Estimated by a model fitted to DFT

{"formula": "ZnTe (zinc telluride)", "sg": "F-43m, #216", "case": "W(i) migration, zinc-blende, q = 0", "xc": "ML-estimated r2SCAN", "migration barrier [eV]": 1.15}
{"formula": "SiC (silicon carbide)", "sg": "F-43m, #216", "case": "vacancy-assisted diffusion of substitutional Zr on C sites, 3C, q = -2", "xc": "ML-r2SCAN", "migration barrier [eV]": 5.1}
{"formula": "YOF (yttrium oxyfluoride)", "sg": "R-3m, #166", "case": "C(i) migration, rhombohedral, q = 0", "xc": "ML-r2SCAN", "migration barrier [eV]": 1.52}
{"formula": "HfO2 (hafnium dioxide)", "sg": "P2_1/c, #14", "case": "Fe(i) migration, monoclinic, q = 0", "xc": "surrogate r2SCAN", "migration barrier [eV]": 2.28}